# Values estimated by a neural network for known or invented materials (not simulated directly)

compound  method  remark  predicted E_Tauc [eV]
melt-quenched amorphous SiO2-SrO-Al2O3-Li2O (molar ratio 61.7:24:9.1:5.1)  ML-r2SCAN with HSE06's shift  a learned potential made the glass; this method failed a lab check  6.40
melt-quenched amorphous Ge38Sb31Se26S5  ML-r2SCAN with HSE06's shift  a learned potential made the glass; this method failed a lab check  0.40
melt-quenched amorphous Se53Si33As14  ML-r2SCAN with HSE06's shift  a learned potential made the glass; this method failed a lab check  2.20
melt-quenched amorphous ZnO-Nb2O5 (molar ratio 95.8:4.2)  ML-r2SCAN with HSE06's shift  a learned potential made the glass; this method failed a lab check  2.61
melt-quenched amorphous Se52Ge32S16  ML-r2SCAN with HSE06's shift  a learned potential made the glass; this method failed a lab check  1.69
melt-quenched amorphous Ta2O5-SiO2-Al2O3 (molar ratio 37.9:48.5:13.6)  ML-r2SCAN with HSE06's shift  a learned potential made the glass; this method failed a lab check  4.97
amorphous Ge43Te4Se29S24  ML-r2SCAN with HSE06's shift  a learned potential made the glass; this method failed a lab check  1.17
melt-quenched amorphous Zr0.56Hf0.37La0.07O1.31N0.44  ML-r2SCAN with HSE06's shift  a learned potential made the glass; this method failed a lab check  3.57
amorphous Sc26Sb32Te25S17  ML-r2SCAN with HSE06's shift  a learned potential made the glass; this method failed a lab check  1.11
amorphous Zr60Si30Ca10 oxynitride with 72% N  ML-r2SCAN with HSE06's shift  a learned potential made the glass; this method failed a lab check  3.09
melt-quenched amorphous Hf0.51Nb0.49O1.92N0.21  ML-r2SCAN with HSE06's shift  a learned potential made the glass; this method failed a lab check  3.75
melt-quenched amorphous Se67Te15In13Si5  ML-r2SCAN with HSE06's shift  a learned potential made the glass; this method failed a lab check  1.08